Approximate values from a learned model for real and hypothetical materials (not simulated directly)

compound & space group & functional & heat capacity per unit mass at constant volume and 298 K [J g⁻¹ K⁻¹] \\
\hline
NaLi3Ga24H6O18 & Fm-3 & ML-DFT (r2SCAN) & 0.49 \\